| compound | space group | system | method | estimated gap at face [eV] |
|---|---|---|---|---|
| CdNb4MgO12 | R32 | (0001) slab | ML-DFT-r2SCAN | 3.11 |
| Y2S3 | C2/m | (131) slab | ML-DFT-r2SCAN | 1.96 |
| Mg2Ta2O7 | Cmcm | (010) surface | ML-DFT-r2SCAN | 3.67 |
| CuGa2N3 | Cmcm | (010) surface | ML-r2SCAN+rVV10 | 0.42 |
| Bi2La14Ca7O33 | Cccm | (131) slab | ML-DFT-r2SCAN | 1.42 |
| AlNiO2 | P6_3/mmc | (10-11) slab | ML-DFT-r2SCAN | 0.49 |
| Sb3In5S12 | P2_1/m | (10-1) slab | ML-DFT-r2SCAN | 1.28 |
| MoZnO4 | P2_1/c | (001) slab | ML-DFT-r2SCAN | 3.63 |